# Output of a DFT surrogate for real and hypothetical materials

We ran an ML model of an optimally tuned hybrid with spin-orbit coupling on BaLa3FeAlO8 (Amm2, No. 38) and found that its predicted band gap is 2.8 eV.
When TeS2O6 (P-62m, No. 189) is calculated with ML-GW (G0W0@r2SCAN), the predicted band gap is 4.5 eV.
We ran ML-DFT-HSE06 on Li4Ca2Hf7MoO21 (P-1, No. 2) and found that its predicted band gap is 4.0 eV.
We ran ML-DFT-HSE06 on YBe3Te5As3 (C2/m, No. 12) and found that its predicted band gap is 0.7 eV.